Surrogate-model predictions for materials that may not exist:

ML-r2SCAN+rVV10 with HSE06 band edges predicts that the TiAl(101)–SrO(001) (rock salt type) interface has a φ_Bn of 1.02 eV.

ML-PBEsol predicts that the (01-12) surface plane of Th6W (R-3) has an electron work function of 3.30 eV.

ML-PBEsol predicts that Ta6N5 (C2/m) has a G of 167 GPa.

ML-HSE06 with spin–orbit coupling predicts that the junction between In0.875Al0.125As0.5625P0.4375 and In0.875Al0.125P on a (001) GaSb substrate (remark: this method failed a lab check) has a VBM of the first layer relative to the second layer of 0.13 eV.

ML-r2SCAN+rVV10 predicts that single-layer HfS2 in contact with Cu(111) has an unrelaxed work of separation W_sep of 0.96 J/m^2.

ML-r2SCAN+rVV10 predicts that GaB4As5 (I-4m2) has a G of 108 GPa.

ML-r2SCAN+U+rVV10 predicts that RbMg4NCl6 (Pm) has a G of 18.6 GPa.

ML-PBE0 predicts that CaSnO3 (P21/c) has a formation enthalpy of -2.28 eV/atom.

ML-r2SCAN predicts that the PdAu–HfSiO4 interface (remark: a learned potential made the glass; this method failed a lab check) has a gate electrode EWF of 5.25 eV.

ML-r2SCAN+rVV10 gives TiRu(110) [Pm-3m] deposited on BP(100) [F-43m] (remark: this method failed a lab check) a work per unit area to separate the interface into two free surfaces of 3.80 J/m^2.

ML-r2SCAN+rVV10 predicts that C6H2ClLi2N9 (P1) has an effective mass of electrons of 5.5 mₑ.

ML-r2SCAN gives Cr2NiB2 (P4/mbm) a formation enthalpy of -0.32 eV/atom.

ML-r2SCAN gives CaHf3N4 (Cmmm) an intraband plasma frequency of 5.95 eV.

ML-r2SCAN+rVV10 predicts that SrRhSn4 (Cmcm) has a formation enthalpy of -0.47 eV/atom.

ML-r2SCAN predicts that V3Rh on Cd2SeTe(110) has an interfacial energy per unit area (γ_int) of 1.24 J/m^2.

ML-HSE06 predicts that interstitial O in YSbO4 (P21/c) (remark: further charges may be stable) has a (1+/0) defect level above the top of the valence band of 1.11 eV.